Machine-learning estimates, not calculations

| crystal | method | remark | work per unit area to separate the interface into two free surfaces [J m-2] |
|---|---|---|---|
| Pnma Bi2S3(100) on R-3m NaLuS2(10-14) | ML-r2SCAN+rVV10 | - | 0.44 |
| B2 TbMg(100)/tetragonal ZnSiAs2(110) junction | ML-r2SCAN+rVV10 | this method failed a lab check: work of separation | 2.46 |
| hexagonal Tc(0001)/tetragonal NbPd3(001) junction | ML-r2SCAN+rVV10 | - | 5.12 |
| orthorhombic AuSn4(001)/cubic CeO2(111) junction | ML-r2SCAN+rVV10 | this method failed a lab check: work of separation | 0.92 |
| orthorhombic Ba5Sb4(100)/cubic AlAs(100) junction | ML-r2SCAN+rVV10 | - | 1.2 |
| hexagonal NbSe2(0001)/wurtzite CuI(10-10) junction | ML-r2SCAN+rVV10 | this method failed a lab check: work of separation | 0.19 |
| cubic V3Si(110)/rhombohedral Ni3C(10-14) junction | ML-r2SCAN+rVV10 | - | 6.19 |
| Fd-3m LiZn(111) on P-3m1 TiTe2(0001) | ML-r2SCAN+rVV10 | - | 0.87 |